Surrogate-model predictions

{"compound": "Sr-terminated orthorhombic perovskite-structured SrZrO3(010) with an Ag(001) overlayer", "method": "ML-r2SCAN+rVV10", "remark": "this method failed a lab check: a work of adhesion's change between two substrates", "work of separation [J/m²]": 0.8}
{"compound": "cubic TiIr3(100) grown on tetragonal Mo2B(101)", "method": "ML-r2SCAN+rVV10", "work of separation [J/m²]": 6.01}